# Learned estimates of DFT results (not simulated directly)

La2IrZn3W4 in No. 115 by ML-r²SCAN -> bulk modulus 137 GPa
BaIrSi in No. 119 by ML-r²SCAN -> ħω_p 3.12 eV